compound & symmetry & functional & estimated optical absorption onset relative to E$_g$ [eV] \\
\hline
Br$_4$In$_2$P$_2$U & C2/m & ML-r2SCAN+rVV10 shifted to the HSE06 gap & 0.286 \\